Estimates for ideal, clean interfaces

ML-r2SCAN+rVV10 predicts that LaCuOS(001) on CaMoO4(001) has a W_sep of 0.75 J m⁻².
ML-r2SCAN+rVV10 gives Fm-3m NaI(110) on F-43m InSb(110) a W_sep of 0.48 J m⁻².
ML-r2SCAN+rVV10 predicts that NiAl(110) on TiO2(110) (rutile structure) (remark: this method failed a lab check: a work of adhesion's change between two substrates) has a W_sep of 1.32 J m⁻².
ML-r2SCAN+rVV10 gives HfRu(110) on Rb2P3(001) (remark: this method failed a lab check: work of separation) a W_sep of 0.52 J m⁻².
ML-r2SCAN+rVV10 predicts that Cu(100) on Cu3Al(100) has a W_sep of 3.18 J m⁻².
ML-r2SCAN+rVV10 predicts that Pd7Se4(010) on MnGa(001) has a W_sep of 3.28 J m⁻².
ML-r2SCAN+rVV10 predicts that an Os(0001)/ZrN(001) stack (remark: this method has passed no lab check, and failed one on pairs that react) has a W_sep of 3.22 J m⁻².
ML-r2SCAN+rVV10 predicts that Ru5Si3(100) on Ru(10-11) has a W_sep of 5.2 J m⁻².